Compound; Space group; Theory; Sunlight absorbed by an opaque piece [%]
Pu15CuSi6Ni3Pt9; R-3m; ML-r2SCAN; 45.3
Nb6GaNiAu; P4/mcc; ML-r2SCAN; 37.0
MgCu5In7; Imm2; ML-r2SCAN; 19.5
NiGeTe; Pca2_1; ML-r2SCAN+rVV10; 40.7
Sr3AgAu2; Cmmm; ML-r2SCAN; 39.0
YMg4Au5; P4/mmm; ML-r2SCAN; 19.6
Hf6Ni7Zn16; Fm-3m; ML-r2SCAN; 37.6
SrZnSb2; I4/mmm; ML-r2SCAN+rVV10; 54.1
LiPtZn3; Cmcm; ML-r2SCAN; 25.8
Zn6GaNi2Ru3Pt; C2/m; ML-r2SCAN; 40.7
Tb2Rh2Cu; C2/c; ML-r2SCAN; 43.6
Mn7Ni8Be; Pm-3m; ML-r2SCAN; 42.1
HgCr5Se8; C2/m; ML-r2SCAN; 63.8
Sr4Al2InGaIr4; P3m1; ML-r2SCAN; 44.8
TiAl3Zn9Pt3; P-4m2; ML-r2SCAN; 40.1
DyNi2Si; Pnma; ML-r2SCAN; 43.3